Approximate values from a learned model for known or invented materials (not first-principles results).

We ran an ML model of a learned potential on amorphous Al60La26Si14 oxide and found that its density is 3.9 g/cm³. We ran an ML model of a learned potential on a-Ge–Si–Se (62 at.% Ge, 30 at.% Si and 8 at.% Se) and found that its density is 4.4 g/cm³. When a-Ge–As–Te (6 at.% Ge, 19 at.% As and 75 at.% Te) is calculated with an ML model of a learned potential, the density is 5.5 g/cm³. When a-Ge–As–S (32 at.% Ge, 5 at.% As and 63 at.% S) is calculated with an ML model of a learned potential, the density is 2.7 g/cm³. We ran an ML model of a learned potential on amorphous Ge73Se27 and found that its density is 4.8 g/cm³. When a-Si-Y-Ta-O-N (cation ratio Si:Y:Ta = 42:32:26, N/(N+O) = 0.13) is calculated with an ML model of a learned potential, the density is 4.9 g/cm³. When amorphous As oxynitride with 40% N is calculated with an ML model of a learned potential, the density is 4.0 g/cm³. We ran an ML model of a learned potential on amorphous Ga24Ge27Se15S34 and found that its density is 4.0 g/cm³.